Surrogate-model predictions

With surrogate HSE06, we obtain for the Cr_i-Fe_i pair in zinc-blende SiGe (an ordered alloy) a binding energy (positive if they attract) (Fermi level at the conduction band's bottom) of 0.54 eV.
With ML-predicted HSE, we obtain for Al on Hf's site next to interstitial vanadium (V, which isn't a vacancy) in monoclinic HfO2 [P21/c] an association energy for Fermi level at the conduction band minimum (positive means attraction) of 0.18 eV.
Calculations on the Br_O-Li_i complex in theta-Al2O3 with ML-HSE06 yield a binding energy (positive if they attract) (Br_O(-1) + Li_i(+1) → Br_O–Li_i(0)) of 1.43 eV.
With ML-predicted HSE06, we obtain for N substituting for O with Ti substituting for Cu as its nearest neighbour in cuprite Cu2O a binding energy for E_F pinned at the valence band's top of 0.4 eV.
Calculations on the C_O-Zn_Zr complex in HfZrO4 [Pc] (an ordered alloy) with ML-HSE06 yield a binding energy (positive if they attract) (C_O(+2) + Zn_Zr(-2) → C_O–Zn_Zr(0)) of 2.26 eV.
Calculations on a Sc atom occupying a La site paired with a vacancy on the Al site in rhombohedral LaAlO3 with ML-HSE06 yield a E_B (neutral) of 0.35 eV.
With ML-predicted HSE06, we obtain for F substituting for Si paired with Mg at a Si site in 4H-SiC [P63mc] a binding energy (positive if they attract) (Fermi level at the valence band's top) of 1.17 eV.
With ML-HSE06, we obtain for a complex of substitutional Ga on the Zn sublattice and an extra, interstitial Na atom in wurtzite ZnO [P63mc] an energy gain upon Ga_Zn(+1) + Na_i(+1) → Ga_Zn–Na_i(+2) of -0.53 eV.
With surrogate HSE06, we obtain for a complex of a Nb atom occupying a Ga site and Sc substituting for Ga in wurtzite GaN [P63mc] a binding energy (positive if they attract) (between neutral defects) of 0.22 eV.
With ML-HSE06, we obtain for a chlorine-on-oxygen substitution neighboring the vanadium interstitial in monoclinic zirconium(IV) oxide [P21/c] a binding energy (n-type limit, EF = Ec, > 0 is attractive) of 0.65 eV.
With ML-estimated HSE06, we obtain for As on O's site next to Ca on Ti's site in anatase TiO2 [I41/amd] a binding energy with the Fermi level at mid-gap of 1.43 eV.
Calculations on interstitial Cr beside substitutional O on the N sublattice in wurtzite AlN with surrogate HSE06 yield a binding energy (positive if they attract) (between neutral defects) of 1.35 eV.
Calculations on Al on Sn's site next to Si on Sn's site in rutile SnO2 with ML-HSE06 yield a pair binding energy at total charge +2 of 0.4 eV.
With surrogate HSE06, we obtain for Nb on B's site next to Y on B's site in h-BN [P63/mmc] a charge-conserving binding energy for Nb_B(+1) + Y_B(0) → Nb_B–Y_B(+1) of 0.96 eV.
Calculations on Na on the Ga sublattice and Hf occupying one Ga site side by side in zinc-blende GaAs with ML-estimated HSE06 yield an energy lowering upon pairing, Hf_Ga(+1) + Na_Ga(-2) → Hf_Ga–Na_Ga(-1) of 0.62 eV.
Calculations on a La atom occupying a Ge site beside a Hf_Ge substitution in rutile GeO2 with surrogate HSE06 yield a binding energy (Fermi level at the conduction band's bottom) of 0.13 eV.
With estimated HSE06, we obtain for Li at an interstitial site directly beside substitutional Zn on the Be site in wurtzite BeO [P63mc] a binding energy (attraction positive) for Zn_Be(-2) + Li_i(-1) → Zn_Be–Li_i(-3) of 0.45 eV.
Calculations on Na on the Si site beside substitutional As on the Si sublattice in α-quartz SiO2 with ML-predicted HSE06 yield a binding energy, neutral complex from neutral partners of 4.51 eV.
With ML-HSE06, we obtain for the nearest-neighbour pair of the Pt_C substitutional defect and substitutional Mg on the C site in diamond a binding energy for Mg_C(0) + Pt_C(0) → Mg_C–Pt_C(0) of 6.3 eV.
Calculations on Ag on Si's site next to interstitial vanadium (V, which isn't a vacancy) in β-Si3N4 [P63/m] with ML-HSE06 yield an Eb for Fermi level in the middle of the gap (energy cost of separating the pair) of 3.23 eV.
Calculations on the Ge_Y-W_Y complex in bixbyite Y2O3 with ML-estimated HSE06 yield a binding energy (attraction positive) for Ge_Y(+1) + W_Y(+3) → Ge_Y–W_Y(+4) of 0.06 eV.
With ML-HSE06, we obtain for B on the Mg sublattice next to Hf substituting for Mg in rock-salt MgO a binding energy in the neutral charge state of 1.75 eV.
With ML-HSE06, we obtain for Be occupying one Si site and the In_Si substitutional defect on neighbouring sites in hafnon, HfSiO4 a charge-conserving binding energy for Be_Si(-1) + In_Si(-1) → Be_Si–In_Si(-2) of 0.06 eV.
Calculations on Fe on Ga's site next to interstitial N in zinc-blende GaSb [F-43m] with ML-estimated HSE06 yield a neutral-state association energy of 0.91 eV.
With estimated HSE06, we obtain for a complex of one Sn atom in place of a host B atom and one P atom in place of a host B atom at nearest-neighbour separation in cubic BAs [F-43m] a binding energy at E_F = mid-gap of -0.4 eV.
With estimated HSE06, we obtain for Li substituting for Ga and Sb on the Ga sublattice on neighbouring sites in β-Ga2O3 [C2/m] a neutral binding energy of 5.7 eV.
Calculations on a single Zr atom replacing La and the Ni_La substitutional defect on neighbouring sites in hexagonal La2O3 with surrogate HSE06 yield a binding energy of the -1 complex of 0.49 eV.
With ML-estimated HSE06, we obtain for F substituting for S paired with interstitial Be in 2H-WS2 a binding energy of the neutral pair of 1.15 eV.